Ba0.5Pb0.5ZrO3/LaScO3 heterostructure on La0.5Bi0.5InO3(001) / an ML model of a dielectric-dependent hybrid+SOC (remark: this method failed a lab check) / conduction band offset E_c(LaScO3) − E_c(Ba0.5Pb0.5ZrO3) 1.33 eV
NiAl on SiGe(110) / ML-r2SCAN with HSE06 band edges (remark: this method failed a lab check) / n-type barrier height 0.63 eV